Surrogate-model predictions

1. monoclinic HfO2, nearest-neighbour pair of Ti at a site normally held by Hf and one Ta atom in place of a host Hf atom: ML-estimated HSE06 binding energy with pair and constituents neutral 1.16 eV